Surrogate-model predictions

formula, functional, remark, work of separation [J/m²]
Pmn21 TaIrTe4(001) on P-3m1 Er2O2Se(0001), surrogate r²SCAN+rVV10, this method failed a lab check: work of separation, 0.42
CsCl-type TbZn(100)/tetragonal ZrO2(100) interface, surrogate r²SCAN+rVV10, this method failed a lab check: work of separation, 2.2